Machine-learning estimates, not calculations

orthorhombic LaScO<sub>3</sub>(100) deposited on rhombohedral BiFeO<sub>3</sub>(11-20) / estimated r2SCAN+rVV10 / ideal work of separation (W<sub>sep</sub>): 2.85 J/m^2
trigonal CdAs<sub>2</sub>O<sub>6</sub>(10-10) deposited on trigonal Pd<sub>3</sub>P<sub>2</sub>S<sub>8</sub>(0001) / estimated r2SCAN+rVV10 / ideal work of separation (W<sub>sep</sub>): 0.13 J/m^2
orthorhombic AuSn<sub>4</sub>(010) deposited on cubic V<sub>3</sub>Si(100) / estimated r2SCAN+rVV10 / ideal work of separation (W<sub>sep</sub>): 2.56 J/m^2
tetragonal MoSi<sub>2</sub>(001) deposited on orthorhombic V<sub>2</sub>B<sub>3</sub>(010) / estimated r2SCAN+rVV10 / ideal work of separation (W<sub>sep</sub>): 4.42 J/m^2